# Surrogate-model predictions for materials that may not exist (not calculations)

ML-r2SCAN+rVV10 predicts that ML MoSi<sub>2</sub>N<sub>4</sub> supported on TaS<sub>2</sub> has a work per unit area to rigidly separate the interface of 0.32 J/m^2.
ML-r2SCAN+rVV10 predicts that ML ZrSe<sub>2</sub> supported on TiC(100) has a work per unit area to rigidly separate the interface of 0.54 J/m^2.
ML-r2SCAN+rVV10 gives ML MoSi<sub>2</sub>N<sub>4</sub> supported on Ni(100) a work per unit area to rigidly separate the interface of 0.80 J/m^2.
ML-r2SCAN+rVV10 predicts that ML GeS supported on Rh(100) has a work per unit area to rigidly separate the interface of 3.80 J/m^2.
ML-r2SCAN+rVV10 gives ML Bi<sub>2</sub>Te<sub>3</sub> supported on Pt<sub>3</sub>Sn(111) a work per unit area to rigidly separate the interface of 1.13 J/m^2.
ML-r2SCAN+rVV10 gives ML BiOCl supported on Tl(0001) a work per unit area to rigidly separate the interface of 0.33 J/m^2.
ML-r2SCAN+rVV10 gives monolayer Sb2Te3 on Os(0001) a work per unit area to rigidly separate the interface of 2.02 J/m^2.
ML-r2SCAN+rVV10 predicts that ML HfSe<sub>2</sub> supported on Ru(10-11) has a work per unit area to rigidly separate the interface of 1.45 J/m^2.
ML-r2SCAN+rVV10 gives ML SnS supported on NiSi<sub>2</sub>(110) a work per unit area to rigidly separate the interface of 0.62 J/m^2.
ML-r2SCAN+rVV10 gives ML SnSe supported on NbSe<sub>2</sub> a work per unit area to rigidly separate the interface of 0.44 J/m^2.
ML-r2SCAN+rVV10 gives monolayer WSSe (Se side down) on HfTe2 a work per unit area to rigidly separate the interface of 0.27 J/m^2.
ML-r2SCAN+rVV10 gives monolayer SnSe on PdBi2 a work per unit area to rigidly separate the interface of 0.46 J/m^2.
ML-r2SCAN+rVV10 predicts that ML MoSi<sub>2</sub>N<sub>4</sub> supported on PdTe<sub>2</sub> has a work per unit area to rigidly separate the interface of 0.27 J/m^2.
ML-r2SCAN+rVV10 gives ML SnSe<sub>2</sub> supported on PdBi<sub>2</sub> a work per unit area to rigidly separate the interface of 0.54 J/m^2.
ML-r2SCAN+rVV10 gives ML MoSe<sub>2</sub> supported on Mg(0001) a work per unit area to rigidly separate the interface of 0.50 J/m^2.
ML-r2SCAN+rVV10 predicts that monolayer Bi2Se3 on Ag(110) has a work per unit area to rigidly separate the interface of 0.84 J/m^2.